# Neural-network predictions for known or invented materials (not calculations)

Calculations on the (001) surface plane of PtPSe3 in C2/m (from the bulk band edges) with ML-r²SCAN+rVV10 yield an ionization energy of 5.45 eV.
Calculations on the (100) surface plane of GdTlP2S6 in P21 (from the bulk band edges) with ML-HSE06 hybrid DFT yield an ionization energy of 6.36 eV.
Calculations on the (10-11) surface plane of Ca2BaS3 in P-3m1 (from the bulk band edges) with ML-HSE06 hybrid DFT yield an ionization energy of 4.87 eV.
With ML-r2SCAN meta-GGA, we obtain for the (101) surface of BeGeAs2 in I-42d (from the bulk band edges) an ionization energy of 4.71 eV.